Values estimated by a neural network:

We ran an ML model of the study of a defect (r2SCAN, against HSE06's band edges) on Sc on Mg's site in MgAl2SiN4 (Pmn21) (remark: further charges may be stable) and found that its formation energy of the defect with the Fermi level at mid-gap, under growth conditions that favour it is 0.53 eV.

When InGeTe3 (C2/m) is calculated with ML-r2SCAN+rVV10, the predicted E_gap is 0.34 eV.